formula	functional	remark	ΔE_form [eV/atom]
amorphous Sb77Ti15Sr8 oxide	ML-r2SCAN meta-GGA	a learned potential made the glass	-2.04
a-GeSeS (atomic ratio Ge:Se:S = 24:17:59)	ML-r2SCAN+D3	a learned potential made the glass	-0.16
amorphous Si77Mg10La7Ti6 oxynitride with 5% N	ML-r2SCAN meta-GGA	a learned potential made the glass	-2.87
a-GaAsTe (atomic ratio Ga:As:Te = 7:56:37)	ML-r2SCAN+D3	a learned potential made the glass	0.06
a-GaSiAsS (atomic ratio Ga:Si:As:S = 39:15:16:30)	ML-r2SCAN+D3	a learned potential made the glass	-0.40
a-TaAsSeS (atomic ratio Ta:As:Se:S = 33:10:34:23)	ML-r2SCAN+D3	a learned potential made the glass	-0.94
a-Si–Mg–Ti–O–N (25.1 at.% Si, 11.9 at.% Mg, 1.5 at.% Ti, 54.1 at.% O and 7.4 at.% N)	ML-r2SCAN meta-GGA	a learned potential made the glass	-2.67
a-Si17.1Ta12.3Y2.2O68.4	ML-r2SCAN meta-GGA	a learned potential made the glass	-2.99
a-GeSbTeSe (atomic ratio Ge:Sb:Te:Se = 18:24:51:7)	ML-r2SCAN+D3	a learned potential made the glass	0.00
amorphous As84Ta16 oxide	ML-r2SCAN meta-GGA	a learned potential made the glass	-2.00
amorphous Sb76Sr24 oxide	ML-r2SCAN meta-GGA	a learned potential made the glass	-2.10
a-Al28.5Sc9.1Ge2O60.4	ML-r2SCAN meta-GGA	a learned potential made the glass	-3.19
a-Al–Si–La–O–N (16.9 at.% Al, 16.5 at.% Si, 5 at.% La, 53 at.% O and 8.6 at.% N)	ML-r2SCAN meta-GGA	a learned potential made the glass	-2.83
a-Al20.4Si11Y6.4O62.2	ML-r2SCAN meta-GGA	a learned potential made the glass	-3.18
a-Y32.5Sr5.7Si2.4O59.3	ML-r2SCAN meta-GGA	a learned potential made the glass	-3.47
amorphous Al51Si27Mg22 oxide	ML-r2SCAN meta-GGA	a learned potential made the glass	-3.02